Estimated by a model fitted to DFT

Task: estimate the ML-estimated r2SCAN+rVV10 result for the BaWO4(001) (scheelite type)–Ir(111) interface (remark: this method failed a lab check: a work of adhesion's change between two substrates).
Answer: ideal work of separation (W_sep) 0.83 J m-2

Task: estimate the ML-estimated r2SCAN+rVV10 result for a tetragonal Pt2Si(112)/rhombohedral CuInO2(11-20) stack (remark: this method failed a lab check: work of separation).
Answer: separation work 1.82 J m-2

Q: What does ML-estimated r2SCAN+rVV10 give for a cubic ScNi2(110)/tetragonal SrO2(001) stack (remark: this method failed a lab check: work of separation)?
A: The separation work is 4.89 J m-2.

Q: What does ML-estimated r2SCAN+rVV10 give for a tetragonal Pt2Si(112)/trigonal CaMg2Sb2(0001) stack (remark: this method failed a lab check: work of separation)?
A: The separation work is 1.66 J m-2.